Output of a DFT surrogate for possibly hypothetical materials

Calculations on amorphous Ta2O5-GeO2-BaO (molar ratio 47.1:27.9:25) with ML-r2SCAN+rVV10 (remark: a learned potential made the glass) yield a volumetric mass density of 6.72 g/cm3. Calculations on amorphous Ta2O5-Al2O3-B2O3-BaO (molar ratio 71:8.4:7.5:13.1) with ML-r2SCAN+rVV10 (remark: a learned potential made the glass) yield a volumetric mass density of 6.81 g/cm3. Calculations on amorphous As39Ge22Te39 with ML-r2SCAN+rVV10 (remark: a learned potential made the glass) yield a volumetric mass density of 5.19 g/cm3. With ML-DFT-r2SCAN, we obtain for amorphous Cu39B31Al30 (remark: a learned potential made the glass) a volumetric mass density of 5.34 g/cm3.